# ML estimates for possibly hypothetical materials

ML-r²SCAN+rVV10 gives Ba5TeSe4 (I4/m, tetragonal) (300 K) an isotopically pure lattice thermal conductivity of 5.1 W/(m·K).

ML-r²SCAN+rVV10 predicts that GeBi2Sb2PbSe8 (R3m) (at 300 K) has an isotopically pure lattice thermal conductivity of 0.79 W/(m·K).